Rough figures, taken from calculations and perturbed at random.

Note that the approximate r²SCAN with hybrid band edges hole injection barrier for amorphous Y0.5Zr0.5O1.27N0.32 on 4H-SiC (remark: a learned potential made the glass) is 1.3 eV.
With exchange and correlation described by approximate HSE, the association energy (n-type limit, E_F = E_c, energy cost of separating the pair) for Sn at the Hf position adjacent to Cu in an interstitial position (Sn_Hf–Cu_i) in monoclinic HfO2 (remark: some electrons of Sn_Hf–Cu_i(-3) may be the host's own; the host may rearrange around Sn_Hf–Cu_i(-3)) is -0.19 eV.
For reference, the approximate r²SCAN segregation energy from bulk GaAs for O incorporated on the As sublattice at the AlAs-on-GaAs(001) interface (areal density 1.56 × 10¹⁴ cm⁻²) (remark: a nearly equal site gives another shift) is -0.9 eV.
The approximate HSE result for the relative energy (Ga site in bulk-like GaAs vs. main interface site) of manganese substituted for aluminum or gallium at the interface between Al0.25Ga0.75As and the GaAs(001) substrate (areal density 1.56 × 10¹⁴ cm⁻²) is -0.05 eV.
Property: segregation energy from bulk GaP; system: the GaP/Si(001) heterojunction with F incorporated interstitially at the interface (areal density 0.84 × 10¹⁴ cm⁻²); approximate r²SCAN value: about -0.3 eV.
For Al at the Hf position adjacent to Si at the Hf position (AlHf–SiHf) in ordered Hf0.5Zr0.5O2 (No. 7, long-range-ordered alloy), the approximate HSE metastable double acceptor level (−/2−) below E_c is about -0.10 eV.
As for Ni migration by the interstitial mechanism in WS2 (P63/mmc, bulk 2H, charge 0), the migration barrier within the (0 0 1) plane with approximate HSE comes out at 1.25 eV.
The entry for H_i migration in rutile SnO2 (No. 136, 1+ charge state) records the approximate HSE migration energy along [0 0 1] as 1.3 eV.
The entry for In0.5Ga0.5P on GaAs(001) with H incorporated interstitially at the interface (areal density 1.56 × 10¹⁴ cm⁻²) records the approximate r²SCAN energy of an interstitial in In0.5Ga0.5P away from the interface, relative to the main interface site as -0.03 eV.
The approximate LDA (VASP, on a learned potential's structure) mean segregation energy ΔE_seg per point defect for a Σ9(114) grain boundary in Mo with substitutional O at the tight site is about -2.0 eV.
For the change in n-type Schottky barrier height of Se for Ge in the film (site 2, with 5 Ti, 2 Ge and 1 Si as neighbours) at a contact of amorphous Ti0.50(Si,Ge)0.50 on Si0.5Ge0.5, sample 2, approximate r²SCAN (VASP, relaxed) yields -0.06 eV.
For a system consisting of Li at the Ga position adjacent to Sn at the Ga position (LiGa–SnGa) in β-Ga2O3 (No. 12), the approximate HSE double donor level (2+/+) below E_c is 3.59 eV.
The approximate r²SCAN result for the segregation energy from bulk Si0.5Ge0.5 of Al in place of Ge or Si at the interface of Si0.5Ge0.5 on Si(111) (0.65×10¹⁴ per cm²) (remark: the alloy is an ordered stand-in) is about 0.03 eV.
